Crystal & Symmetry & Method & Predicted electronic band gap [eV] \\
\hline
KYP$_{4}$O$_{12}$ (potassium yttrium polyphosphate) & C2/c, monoclinic & ML-r²SCAN & 6.47 \\